Machine-learning estimates.

ML-r²SCAN+rVV10 run on Ca3Al2Si7Pt in P4/mmm finished: incompressibility = 83 GPa
ML-r2SCAN meta-GGA run on Sc5Co2Pt in I4/mcm finished: incompressibility = 89 GPa
ML-r²SCAN+D4 run on MgSb4Se7 in P-3m1 finished: incompressibility = 33.8 GPa
ML-r2SCAN meta-GGA run on K3W8N12 in C2/m finished: incompressibility = 189 GPa
ML-r2SCAN meta-GGA run on Ti3Tc in Fm-3m finished: incompressibility = 154 GPa
ML-r2SCAN meta-GGA run on Gd3Co3IrAs2 in P-62m finished: incompressibility = 110 GPa
ML-r²SCAN+U+rVV10 run on CoPtCl6 in C2/c finished: incompressibility = 24.1 GPa
ML-r2SCAN meta-GGA run on WSi2MnB4 in Cmcm finished: incompressibility = 218 GPa
ML-r2SCAN meta-GGA run on Mg4ReTc3 in Aem2 finished: incompressibility = 109 GPa
ML-r2SCAN meta-GGA run on CaPd3Cu2 in P6/mmm finished: incompressibility = 123 GPa
ML-r²SCAN+rVV10 run on Ba2RhAs in P21/m finished: incompressibility = 39.0 GPa
ML-r²SCAN+rVV10 run on Sr4Ni in Cmce finished: incompressibility = 15.1 GPa
ML-r2SCAN meta-GGA run on BaGeV2O8 in C2/c finished: incompressibility = 62 GPa
ML-r²SCAN+rVV10 run on Al12Sn2GeTe6Se3S3 in P1 finished: incompressibility = 37.1 GPa
ML-r²SCAN+rVV10 run on CoPtGa2Te6 in P2/m finished: incompressibility = 39.9 GPa
ML-r2SCAN meta-GGA run on Al6V5Zn3Ga2 in Immm finished: incompressibility = 116 GPa
ML-r²SCAN+rVV10 run on SnIr2Se5 in C2/m finished: incompressibility = 50.8 GPa
ML-r²SCAN+U run on Ag7O8(SO4) in F-43m finished: incompressibility = 115 GPa
ML-r2SCAN meta-GGA run on KZr2Sb2N in P4/mmm finished: incompressibility = 50.0 GPa
ML-r2SCAN meta-GGA run on ordered IrIn0.5Al0.5 in R-3 finished: incompressibility = 203 GPa
ML-r2SCAN meta-GGA run on Sc4PdGa3 in Pmm2 finished: incompressibility = 88 GPa
ML-r2SCAN meta-GGA run on Ba3Gd2O7 in I4/mmm finished: incompressibility = 96 GPa
ML-r²SCAN+rVV10 run on La2InO2 in I4/mmm finished: incompressibility = 58 GPa
ML-r²SCAN+rVV10 run on Zr6BeSb2 in P-62m finished: incompressibility = 118 GPa